# Output of a DFT surrogate for real and hypothetical materials (not first-principles results)

Compound	Space group	Theory	Surface energy γ [J/m^2]
orthorhombic Tl2Ag2SiSe4(2 1 0)	Fmm2, orthorhombic	ML-r2SCAN+rVV10	0.37
triclinic K2FeNp3O12(1 -1 0)	P-1, triclinic	ML-r2SCAN+U+rVV10	0.55
trigonal Al2GeSiTe2(0001)	P-3m1, trigonal	ML-r2SCAN	0.03
rhombohedral ordered Cd0.5Zn0.5S(10-17)	R-3m, rhombohedral	ML-r2SCAN+rVV10	0.54